At the ML-r2SCAN+rVV10 level, rhombohedral AuSn2Fe in R3m, rhombohedral shows a free-carrier plasma frequency of 4.90 eV.

At the ML-r²SCAN level, rhombohedral ZrTi3Te6 in R-3, rhombohedral shows a free-carrier plasma frequency of 1.61 eV.

At the ML-r²SCAN level, cubic Ni6AuZnN2 in Fm-3m, cubic shows a free-carrier plasma frequency of 3.35 eV.

At the ML-r²SCAN level, tetragonal LaPd2Sr2 in P4/nmm, tetragonal shows a free-carrier plasma frequency of 2.61 eV.

At the ML-r²SCAN level, orthorhombic Y4Ti3S in Pmm2, orthorhombic shows a free-carrier plasma frequency of 1.49 eV.

According to ML-r²SCAN, cubic CaPt2 in Fd-3m, cubic has a free-carrier plasma frequency of 4.78 eV.

According to ML-r²SCAN, monoclinic Sc6AsTe3S2 in C2/m, monoclinic has a free-carrier plasma frequency of 2.69 eV.

At the ML-r²SCAN level, tetragonal PrPd2Ga2 in P4/nmm, tetragonal shows a free-carrier plasma frequency of 4.57 eV.

According to an ML model of the bands' velocities (r2SCAN, with PBEsol's spin-orbit correction), orthorhombic La3Hf6Al3Fe10Pd2 in Pmn21, orthorhombic has a plasma energy ħω_p (r2SCAN) of 1.75 eV.

At the ML-r²SCAN level, monoclinic Ca2MgPd2 in C2/m, monoclinic shows a free-carrier plasma frequency of 4.11 eV.

At the ML-r²SCAN level, VNi4Al3 in R-3m shows a free-carrier plasma frequency of 2.93 eV.

According to ML-r2SCAN, from the Fermi surface, triclinic PrNi5Sb4As2 in P1, triclinic has a direction-averaged plasma frequency of 3.10 eV.

According to ML-r²SCAN, tetragonal FeMn3Zn2 in P4/mmm, tetragonal has a free-carrier plasma frequency of 4.08 eV.

At the ML-r²SCAN level, cubic BaHf6Ti24N42 in F-43m, cubic shows a free-carrier plasma frequency of 1.41 eV.

According to ML-r²SCAN, rhombohedral PdSe (palladium(II) selenide) in R3m, rhombohedral has a free-carrier plasma frequency of 3.04 eV.

According to ML-r²SCAN, rhombohedral Y3Fe8Co in R-3m, rhombohedral has a free-carrier plasma frequency of 2.97 eV.

At the ML-r²SCAN level, orthorhombic LiNb2O5 in Cmcm, orthorhombic shows a plasma energy ħω_p (r2SCAN) of 1.85 eV.

According to ML-r²SCAN, tetragonal Ho3AlC3 in P4mm, tetragonal has a free-carrier plasma frequency of 2.58 eV.

According to ML-r²SCAN, Sr3La3Gd2Mg6 in I4/mmm has a free-carrier plasma frequency of 2.06 eV.

According to ML-r²SCAN, monoclinic Pd7Co3 in C2/m, monoclinic has a free-carrier plasma frequency of 5.11 eV.

At the ML-r²SCAN level, tetragonal Sr2Rh3TiSn4 in P-4m2, tetragonal shows a free-carrier plasma frequency of 3.24 eV.

At the ML-r²SCAN level, FeNiRhGa in F-43m shows a free-carrier plasma frequency of 5.62 eV.

At the ML-r²SCAN level, cubic ScCoPtIn in F-43m, cubic shows a free-carrier plasma frequency of 3.92 eV.

At the ML-r²SCAN level, Pd2AuGa4 in C2/m shows a free-carrier plasma frequency of 6.34 eV.